# Neural-network predictions for real and hypothetical materials (not calculations)

* CaIrO3 [Cmcm]: ML-r2SCAN meta-GGA phonon contribution to the Helmholtz free energy (T = 200 K) 57 meV atom⁻¹